Values estimated by a neural network for possibly hypothetical materials (not first-principles results).

Hf$_{2}$TiInB$_{4}$ (hafnium titanium indium boride) (No. 187)
functional: ML-DFT (r2SCAN)
cohesive energy: 6.49 eV/atom

K2Ta3Se6 (P-62m)
functional: ML-DFT (r2SCAN)
cohesive energy: 4.85 eV/atom

AgGa$_{4}$P$_{3}$Se$_{2}$ (No. 1)
functional: ML-r²SCAN+rVV10
cohesive energy: 3.62 eV/atom

ZnSiP2 (I-42d)
functional: ML-DFT (r2SCAN)
cohesive energy: 3.64 eV/atom

Tl$_{4}$CeTe$_{4}$ (thallium cerium telluride) (No. 12)
functional: ML-r²SCAN+rVV10
cohesive energy: 3.33 eV/atom

RbKNa$_{2}$Te$_{2}$ (rubidium potassium sodium telluride) (No. 99)
functional: ML-r²SCAN+rVV10
cohesive energy: 2.68 eV/atom

CaAl$_{2}$Cr$_{2}$NiS$_{7}$ (No. 15)
functional: ML-DFT (r2SCAN)
cohesive energy: 4.41 eV/atom

Sc2PuN3 (Cmc2_1)
functional: ML-DFT (r2SCAN)
cohesive energy: 6.14 eV/atom

K$_{2}$SnP$_{2}$S$_{6}$ (No. 164)
functional: ML-r²SCAN+rVV10
cohesive energy: 3.59 eV/atom

CsRbAuH$_{3}$ (cesium rubidium gold hydride) (No. 146)
functional: ML-DFT (r2SCAN)
cohesive energy: 2.23 eV/atom

CeScC$_{4}$ (cerium scandium carbide) (No. 12)
functional: ML-DFT (r2SCAN)
cohesive energy: 6.74 eV/atom

GaNiSbRu$_{4}$ (No. 156)
functional: ML-r²SCAN+rVV10
cohesive energy: 5.30 eV/atom

SrPtGe$_{2}$ (strontium platinum germanide) (No. 166)
functional: ML-DFT (r2SCAN)
cohesive energy: 4.56 eV/atom

intermetallic W$_{7}$Zn$_{5}$ (No. 12)
functional: ML-DFT (r2SCAN)
cohesive energy: 5.15 eV/atom

SrCa$_{3}$Co$_{8}$Sn$_{10}$Pd (No. 146)
functional: ML-DFT (r2SCAN)
cohesive energy: 3.77 eV/atom

Ca$_{2}$HfZrP$_{4}$ (calcium hafnium zirconium phosphide) (No. 10)
functional: ML-DFT (r2SCAN)
cohesive energy: 5.20 eV/atom

intermetallic Ra$_{6}$MgZr$_{3}$ (No. 44)
functional: ML-DFT (r2SCAN)
cohesive energy: 2.59 eV/atom

RuAsO4 (Pnma)
functional: ML-DFT (r2SCAN)
cohesive energy: 4.55 eV/atom

intermetallic ThNiAl$_{5}$ (No. 123)
functional: ML-DFT (r2SCAN)
cohesive energy: 4.53 eV/atom

intermetallic LuAg$_{2}$La$_{4}$ (No. 166)
functional: ML-r²SCAN+rVV10
cohesive energy: 4.06 eV/atom

Na$_{12}$ZnNb$_{14}$O$_{42}$ (sodium zinc niobium oxide) (No. 1)
functional: ML-DFT (r2SCAN)
cohesive energy: 5.96 eV/atom

FeCo$_{2}$P$_{3}$ (iron cobalt phosphide) (No. 62)
functional: ML-DFT (r2SCAN)
cohesive energy: 4.55 eV/atom

intermetallic Ni$_{5}$Pd$_{2}$Pt$_{2}$ (No. 12)
functional: ML-DFT (r2SCAN)
cohesive energy: 4.78 eV/atom

Y3Fe7In2 (R-3m)
functional: ML-DFT (r2SCAN)
cohesive energy: 4.19 eV/atom

intermetallic Sr$_{3}$Pd$_{2}$Ga (No. 62)
functional: ML-DFT (r2SCAN)
cohesive energy: 3.31 eV/atom

Sc$_{2}$Au$_{2}$Ge (scandium gold germanide) (No. 127)
functional: ML-DFT (r2SCAN)
cohesive energy: 4.49 eV/atom

Pd3In7 (Im-3m)
functional: ML-DFT (r2SCAN)
cohesive energy: 3.34 eV/atom

BaAg$_{3}$GaS$_{4}$ (barium silver gallium sulfide) (No. 12)
functional: ML-DFT (r2SCAN)
cohesive energy: 3.66 eV/atom

intermetallic Ru$_{2}$Ag$_{4}$Zn (No. 12)
functional: ML-DFT (r2SCAN)
cohesive energy: 3.50 eV/atom

Ba$_{3}$YHf$_{2}$O$_{9}$ (barium yttrium hafnium oxide) (No. 164)
functional: ML-DFT (r2SCAN)
cohesive energy: 6.68 eV/atom

intermetallic LiAlBi (No. 216)
functional: ML-r²SCAN+rVV10
cohesive energy: 2.72 eV/atom

ZrPdH (zirconium palladium hydride) (No. 129)
functional: ML-DFT (r2SCAN)
cohesive energy: 4.65 eV/atom